ML estimates.

With ML-r²SCAN, we obtain for Sr2ScAlS5 (Cmc21) an ionic contribution to the dielectric constant of 8.
With ML-r2SCAN and r2SCAN+rVV10, we obtain for Ba2Ga4Ag2Ge2S17 (P-1) an ionic contribution to the dielectric constant of 6.
With ML-r²SCAN, we obtain for DyMoO4Cl (P-1) an ionic contribution to the dielectric constant of 6.
With ML-r²SCAN, we obtain for K3BiSe3 (P213) an ionic contribution to the dielectric constant of 3.8.
Calculations on SbAsF2 (Cm) with ML-r2SCAN and r2SCAN+rVV10 yield an ionic contribution to the dielectric constant of 6.
Calculations on K2MoAs2O9 (P21/c) with ML-r²SCAN yield an ionic contribution to the dielectric constant of 6.
Calculations on Mg12TcAs5N18 (Cm) with ML-r²SCAN yield an ionic contribution to the dielectric constant of 6.
Calculations on Mg3(GaH4)3(GaO3) (Cmc21) with ML-r²SCAN yield an ionic contribution to the dielectric constant of 3.4.